These calculated values have been blurred a little, so none is exact.

At the approximate r2SCAN level, the lowest energy found relative to the nearest pair (charge +1, 4.4 Å apart) for the hafnium–sulfur complex (HfGa–SO) in monoclinic Ga2O3 is -0.3 eV.
In the case of the yttrium–vacancy complex (YHf–VO) in monoclinic HfO2 (P21/c), the lowest energy found relative to the nearest pair (charge +1, 4.28 Å apart) from approximate r2SCAN is about 0.42 eV.
Note on the magnesium–nitrogen complex (MgHf–NO) in HfO2 (Pca21): lowest energy found relative to the nearest pair (charge -3, 4.18 Å apart) with approximate r2SCAN is about -0.53 eV.
The approximate r2SCAN lowest energy found relative to the nearest pair (charge -3, 3.96 Å apart) for the fluorine–vacancy complex (FO–VZr) in monoclinic ZrO2 (remark: F_O–v_Zr can rearrange into a lower defect) is about 0.83 eV.
The entry for Ga on Ge's site next to Sn on Ge's site in diamond-cubic Ge (Fd-3m) records the approximate r2SCAN lowest energy found relative to the nearest pair (charge -1, 4.01 Å apart) as about 0.02 eV.
Approximate r2SCAN predicts the lowest energy found relative to the nearest pair (charge -1, 4.45 Å apart) for the fluorine–magnesium complex (FO–MgHf) in ordered Hf0.5Zr0.5O2 (Pc, ordered mixed crystal) to be about 0.82 eV.
Going by approximate r2SCAN, the lowest energy found relative to the nearest pair (charge -2, 4.56 Å apart) for the germanium–strontium complex (GeZr–SrZr) in monoclinic ZrO2 should be 0.72 eV.
System: the magnesium–magnesium complex (MgGa–MgGa) in zinc-blende GaAs; functional: approximate r2SCAN; lowest energy found relative to the nearest pair (charge -2, 5.67 Å apart): 0.04 eV.
Using approximate r2SCAN, we find that the lowest energy found relative to the nearest pair (charge +2, 3.92 Å apart) for the fluorine–fluorine complex (FO–FO) in antiferrodistortive SrTiO3 (remark: sensitive to the host's soft mode; the perfect host can distort, which the reference lacks) is about -0.1 eV.
Turning to Ca on Al's site next to Y on Al's site in alpha-Al2O3 (R-3c), the approximate r2SCAN lowest energy found relative to the nearest pair (charge -1, 3.85 Å apart) amounts to about 0.4 eV.
Approximate r2SCAN | the indium–tin complex (InGa–SnGa) in ZB GaAs | lowest energy found relative to the nearest pair (charge +1, 5.67 Å apart) | -0.1 eV
Using approximate r2SCAN, we find that the lowest energy found relative to the nearest pair (charge -1, 3.73 Å apart) for the arsenic–beryllium complex (AsN–BeGa) in wurtzite GaN (remark: As_N–Be_Ga can rearrange into a lower defect) is 0.45 eV.
The approximate r2SCAN lowest energy found relative to the nearest pair (charge 0, 3.35 Å apart) for the fluorine–gallium complex (FO–GaGe) in rutile GeO2 (P42/mnm) is about 0.2 eV.
[approximate r2SCAN] The lowest energy found relative to the nearest pair (charge +1, 3.61 Å apart) for the carbon–nitrogen complex (CSi–NC) in 4H-SiC (P63mc) is 0.19 eV.
We consider the zinc–vacancy complex (ZnAl–VO) in corundum (Al2O3), for which the approximate r2SCAN lowest energy found relative to the nearest pair (charge +1, 3.43 Å apart) is 1.00 eV.
For a system consisting of the silicon–vacancy complex (SiIn–VIn) in CuAu-type In0.5Ga0.5As (ordered mixed crystal), the approximate r2SCAN lowest energy found relative to the nearest pair (charge -2, 5.92 Å apart) is 0.10 eV.
Evaluating the lowest energy found relative to the nearest pair (charge 0, 4.21 Å apart) for the aluminum–sodium complex (AlMg–NaMg) in rock-salt MgO with approximate r2SCAN gives about -0.17 eV.
Result for the aluminum–vacancy complex (AlGe–VO) in argutite (GeO2), approximate r2SCAN level, lowest energy found relative to the nearest pair (charge +1, 3.93 Å apart): 0.2 eV.
